Pr(CN2)F [P21212] by ML-r2SCAN meta-GGA (remark: without LO-TO splitting) -> top zone-centre optical mode 2220 cm-1
Ga–Si–Se glass (23 at.% Ga, 23 at.% Si and 54 at.% Se) by an ML model of a learned potential -> density ρ 3.9 g/cm^3
HfScCo7Pt2C2 [P2/m] by ML-r2SCAN meta-GGA -> heat of formation -0.3 eV atom⁻¹
Pd(111)/α-In2Se3 monolayer (tetrahedral In down) by ML-r2SCAN+rVV10 -> work of separation without relaxation 1.2 J/m2